Surrogate-model predictions

When a complex of a lithium atom at an interstitial site and a nickel interstitial in diamond cubic Si (Fd-3m) is calculated with ML-estimated HSE06, the stabilization energy of the pair in Li_i(+1) + Ni_i(0) → Li_i–Ni_i(+1) is 0.08 eV.
When Ge on Zr's site next to In on Zr's site in monoclinic ZrO2 (P21/c) is calculated with estimated HSE06, the neutral-state association energy is 0.47 eV.
We ran surrogate HSE06 on B on the Al site beside a B atom occupying an Al site in zinc-blende AlAs and found that its binding energy for all-neutral constituents is -0.13 eV.
We ran ML-estimated HSE06 on B on Hf's site next to Y on Hf's site in polar orthorhombic HfO2 and found that its binding energy (positive if they attract) (Fermi level at the conduction band's bottom) is -0.17 eV.